Predictions of a model fitted to DFT for real and hypothetical materials

With ML-r²SCAN+rVV10, we obtain for a stack of two Bi₂Te₂S monolayers (remark: this method failed a lab check) a work of separation of 0.29 J/m².
With ML-r²SCAN+rVV10, we obtain for Mg₅Zr₂Be₅Ge₃O₂₀ [Pnma] (remark: without LO-TO splitting) a highest zone-center phonon frequency of 996 cm-1.